Estimated by a model fitted to DFT

- 4H-SiC (space group P63mc), P on Si's site next to Pt on C's site: ML-estimated HSE (remark: shallow levels aren't counted) (+/0) charge transition level above the VBM 1.71 eV
- cubic gallium antimonide (space group F-43m, No. 216), beryllium diffusing interstitially, zinc-blende, q=0: ML-HSE migration barrier 0.7 eV
- β-gallium oxide (space group C2/m, No. 12), manganese replacing gallium complexed with carbon at an interstitial site (Mn_Ga–C_i): estimated HSE binding energy of the complex for Mn_Ga^0 + C_i^2+ ⇌ (Mn_Ga-C_i)^2+ (energy released on pairing) 0.25 eV
- sapphire (alumina), manganese replacing aluminum complexed with tin replacing aluminum (Mn_Al–Sn_Al): ML-HSE (remark: shallow levels aren't counted) (2+/+) charge transition level above the VBM 1.76 eV
- wurtzite ZnO (space group P63mc), Mn on Zn's site next to S on O's site: ML-predicted HSE (remark: shallow levels aren't counted) (+/0) charge transition level above the VBM 1.11 eV
- cubic gallium phosphide (space group F-43m, No. 216), tellurium diffusing interstitially, zinc-blende, q=+2: ML-estimated r²SCAN migration barrier 1.41 eV
- monoclinic ordered Hf0.5Zr0.5O2 (space group Pc, No. 7), boron replacing zirconium complexed with germanium replacing hafnium (B_Zr–Ge_Hf), ordered alloy: ML-estimated HSE (remark: shallow levels aren't counted) (0/−) charge transition level above the VBM 1.13 eV
- w-aluminum nitride, calcium replacing aluminum complexed with potassium at an interstitial site (Ca_Al–K_i): ML-predicted HSE binding energy of the complex for Fermi energy at the valence band edge (energy released on pairing) 0.06 eV
- alpha-germanium, substitutional zinc complexed with oxygen at an interstitial site (Zn_Ge–O_i): estimated HSE (remark: shallow levels aren't counted) (−/2−) charge transition level below the CBM 0.65 eV
- monoclinic zirconia, phosphorus replacing zirconium complexed with an oxygen vacancy defect (P_Zr–Vac_O): ML-predicted HSE (remark: shallow levels aren't counted) (2−/3−) charge transition level above the VBM 4.88 eV
- bromellite (beryllium oxide), niobium replacing beryllium complexed with lithium at an interstitial site (Nb_Be–Li_i): estimated HSE binding energy of the complex for Fermi energy at the valence band edge (energy released on pairing) -1.9 eV
- hexagonal germanium dioxide, fluorine replacing oxygen complexed with titanium replacing germanium (F_O–Ti_Ge): ML-estimated HSE binding energy of the complex for F_O^+ + Ti_Ge^0 ⇌ (F_O-Ti_Ge)^+ (energy released on pairing) 0.42 eV
- ZnTe (space group F-43m), Sr on Zn's site next to Zr on Zn's site: ML-HSE binding energy of the complex for Fermi energy at the valence band edge (energy released on pairing) 0.08 eV
- zinc blende gallium arsenide, carbon replacing arsenic complexed with a gallium interstitial (C_As–Ga_i): ML-HSE (remark: shallow levels aren't counted) (2+/0) charge transition level below the CBM 0.74 eV
- cubic boron nitride (space group F-43m, No. 216), gallium replacing nitrogen complexed with antimony replacing boron (Ga_N–Sb_B): surrogate HSE (remark: shallow levels aren't counted) (0/−) charge transition level above the VBM 4.82 eV
- cubic yttrium oxide (space group Ia-3, No. 206), manganese diffusing interstitially, bixbyite, q=+4: ML-estimated r²SCAN migration barrier 1.72 eV